Machine-learning estimates, not calculations

With estimated r²SCAN+rVV10, we obtain for Fm-3m TaC(100) on Ia-3d Y3Al5O12(100) (remark: this method failed a lab check: work of separation) a separation work of 1.05 J/m2.

With estimated r²SCAN+rVV10, we obtain for a TaN (10-10) [P-6m2]/cubic Rb2TeCl6 (110) junction (remark: this method failed a lab check: work of separation) a separation work of 0.22 J/m2.

With estimated r²SCAN+rVV10, we obtain for a cubic TiW (100) [bcc (100)]/cubic Co2MnAl (100) junction a separation work of 4.57 J/m2.

Calculations on a Pt (111)/LiYF4 (101) (scheelite structure) stack with estimated r²SCAN+rVV10 (remark: this method failed a lab check: a work of adhesion's change between two substrates) yield an ideal work of separation (W_sep) of 0.53 J/m2.

With estimated r²SCAN+rVV10, we obtain for an orthorhombic Zr3AlN (010)/orthorhombic RuSb2 (110) junction (remark: this method failed a lab check: work of separation) a separation work of 3.75 J/m2.

Calculations on I4/mcm Ta2Ni(110) on R3m NiS(10-11) with estimated r²SCAN+rVV10 yield a separation work of 3.93 J/m2.

With estimated r²SCAN+rVV10, we obtain for P4/mmm CuAu(110) on Pmn21 WTe2(001) a separation work of 0.96 J/m2.

Calculations on R-3m RbTbS2(10-11) on R-3m RbLuSe2(10-11) with estimated r²SCAN+rVV10 yield a separation work of 0.65 J/m2.